# Neural-network predictions for known or invented materials (not simulated directly)

ML-r²SCAN+rVV10 with HSE06 band edges predicts that Mg(i) in ordered Mg0.75Zn0.25S (P-43m, No. 215) (under the most favorable growth conditions for the defect) (remark: further charges may be stable) has a defect formation energy E^f for a mid-gap Fermi level of 1.45 eV.
ML-r²SCAN+rVV10 with HSE06 band edges predicts that Ni on Mg's site in AgMg2InSe4 (Cm) (in the growth that favours it most) (remark: further charges may be stable) has a defect formation energy E^f for a mid-gap Fermi level of 0.58 eV.
an ML model of the study of a defect (r²SCAN, against HSE06's band edges, with one trapped carrier's self-interaction removed) gives Eu on Li's site in Na3LiZr2O6 (C2/m) (remark: further charges may be stable) an E_f(defect) at EF = (EV + EC)/2 for the most favorable chemical potentials of -0.36 eV.
ML-r²SCAN with HSE06 band edges gives Al on Sc's site in ScAgSi (F-43m) (in the growth that favours it most) (remark: further charges may be stable) a defect formation energy E^f for a mid-gap Fermi level of 0.77 eV.
ML-r²SCAN with HSE06 band edges predicts that H(i) in Hf2ON2 (I4/mmm, No. 139) (under the most favorable growth conditions for the defect) (remark: further charges may be stable) has a defect formation energy E^f for a mid-gap Fermi level of 1.12 eV.
ML-r²SCAN with HSE06 band edges gives H vacancy in RbHCl2 (I4/mcm) (in the growth that favours it most) (remark: further charges may be stable) a defect formation energy E^f for a mid-gap Fermi level of 0.47 eV.
an ML model of the study of a defect (r²SCAN, against HSE06's band edges) predicts that Mg(Cd) in C2H6Cd (P2_1/c, No. 14) (remark: further charges may be stable) has an E_f(defect) at EF = (EV + EC)/2 for the most favorable chemical potentials of 0.46 eV.
ML-r²SCAN with HSE06 band edges gives Se(S) in C17H18O3S (P-1, No. 2) (under the most favorable growth conditions for the defect) (remark: further charges may be stable) a defect formation energy E^f for a mid-gap Fermi level of 0.17 eV.
an ML model of the study of a defect (r²SCAN, against HSE06's band edges) gives interstitial Na in BaTi5O11 (P21/c) (remark: further charges may be stable) an E_f(defect) at EF = (EV + EC)/2 for the most favorable chemical potentials of -0.67 eV.
ML-r²SCAN with HSE06 band edges predicts that Re(Ta) in alumotantite (TaAlO4) (under the most favorable growth conditions for the defect) (remark: further charges may be stable) has a defect formation energy E^f for a mid-gap Fermi level of 0.74 eV.
an ML model of the study of a defect (r²SCAN, against HSE06's band edges) gives I(i) in Pb9Cs4 (P2_1/c, No. 14) (remark: further charges may be stable) an E_f(defect) at EF = (EV + EC)/2 for the most favorable chemical potentials of 1.12 eV.
an ML model of the study of a defect (r²SCAN+rVV10, against HSE06's band edges) predicts that Au on Si's site in Ge4SiSe6 (Cc) (remark: further charges may be stable) has an E_f(defect) at EF = (EV + EC)/2 for the most favorable chemical potentials of 1.02 eV.
an ML model of the study of a defect (r²SCAN, against HSE06's band edges, with one trapped carrier's self-interaction removed) predicts that Al(Hg) in ZnHg2O3 (P2_1, No. 4) (remark: further charges may be stable) has an E_f(defect) at EF = (EV + EC)/2 for the most favorable chemical potentials of 0.82 eV.
ML-r²SCAN with HSE06 band edges predicts that S(Zn) in ordered ZnTe0.25S0.75 (P-43m, No. 215) (under the most favorable growth conditions for the defect) (remark: further charges may be stable) has a defect formation energy E^f for a mid-gap Fermi level of 3.04 eV.
ML-r²SCAN with HSE06 band edges gives Li on Zn's site in Zn2Sn2As3P (C2) (in the growth that favours it most) (remark: further charges may be stable) a defect formation energy E^f for a mid-gap Fermi level of 0.43 eV.
ML-r²SCAN+rVV10 with HSE06 band edges predicts that B(Mg) in MgAg2SiTe4 (I-42m, No. 121) (under the most favorable growth conditions for the defect) (remark: further charges may be stable) has a defect formation energy E^f for a mid-gap Fermi level of 1.60 eV.
ML-r²SCAN with HSE06 band edges predicts that N(i) in YAl7N8 (Cm, No. 8) (under the most favorable growth conditions for the defect) (remark: further charges may be stable) has a defect formation energy E^f for a mid-gap Fermi level of 3.75 eV.
ML-r²SCAN with HSE06 band edges gives W(Mg) in WMg3O6 (R-3, No. 148) (under the most favorable growth conditions for the defect) (remark: further charges may be stable) a defect formation energy E^f for a mid-gap Fermi level of -1.65 eV.
ML-r²SCAN+rVV10 with HSE06 band edges gives Co(Sb) in Sb2Se3 (Pnma, No. 62) (under the most favorable growth conditions for the defect) (remark: further charges may be stable) a defect formation energy E^f for a mid-gap Fermi level of 0.95 eV.
ML-r²SCAN with HSE06 band edges gives v(Bi) in BeCr2Ge2Bi2O14 (R3, No. 146) (under the most favorable growth conditions for the defect) (remark: further charges may be stable) a defect formation energy E^f for a mid-gap Fermi level of 4.11 eV.
ML-r²SCAN+rVV10 with HSE06 band edges gives Fe(i) in GaS (P-6m2, No. 187) (under the most favorable growth conditions for the defect) (remark: further charges may be stable) a defect formation energy E^f for a mid-gap Fermi level of 2.00 eV.
ML-r²SCAN with HSE06 band edges predicts that O(S) in FePS (P2_1/c, No. 14) (under the most favorable growth conditions for the defect) (remark: further charges may be stable) has a defect formation energy E^f for a mid-gap Fermi level of 2.30 eV.
ML-r²SCAN+rVV10 with HSE06 band edges predicts that v(Cs) in In4CsAs3S2 (P-4m2, No. 115) (under the most favorable growth conditions for the defect) (remark: further charges may be stable) has a defect formation energy E^f for a mid-gap Fermi level of 0.86 eV.
ML-r²SCAN with HSE06 band edges predicts that Si(Ga) in Ga2Ru (Fddd, No. 70) (under the most favorable growth conditions for the defect) (remark: further charges may be stable) has a defect formation energy E^f for a mid-gap Fermi level of 0.51 eV.
ML-r²SCAN with HSE06 band edges predicts that Zn(Cd) in ordered Cd0.75Zn0.25Te (P-43m, No. 215) (under the most favorable growth conditions for the defect) (remark: further charges may be stable) has a defect formation energy E^f for a mid-gap Fermi level of 0.01 eV.
an ML model of the study of a defect (r²SCAN+rVV10, against HSE06's band edges) predicts that Mn on Ge's site in MgZnGe2As4 (I-4) (remark: further charges may be stable) has an E_f(defect) at EF = (EV + EC)/2 for the most favorable chemical potentials of 1.03 eV.
ML-r²SCAN with HSE06 band edges predicts that H(i) in GeO2 (P3_121, No. 152) (under the most favorable growth conditions for the defect) (remark: further charges may be stable) has a defect formation energy E^f for a mid-gap Fermi level of 0.04 eV.
ML-r²SCAN with HSE06 band edges predicts that Br(Se) in ZnCu2GeSe4 (I-42m, No. 121) (under the most favorable growth conditions for the defect) (remark: further charges may be stable) has a defect formation energy E^f for a mid-gap Fermi level of 1.02 eV.
ML-r²SCAN with HSE06 band edges predicts that Cl(O) in ZnMg2O3 (P-3m1, No. 164) (under the most favorable growth conditions for the defect) (remark: further charges may be stable) has a defect formation energy E^f for a mid-gap Fermi level of 2.09 eV.
ML-r²SCAN with HSE06 band edges gives C on N's site in YMoN3 (C2/c) (in the growth that favours it most) (remark: further charges may be stable) a defect formation energy E^f for a mid-gap Fermi level of 2.35 eV.
an ML model of the study of a defect (r²SCAN, against HSE06's band edges) predicts that interstitial Be in ZnSnO3 (R3c) (remark: further charges may be stable) has an E_f(defect) at EF = (EV + EC)/2 for the most favorable chemical potentials of -1.05 eV.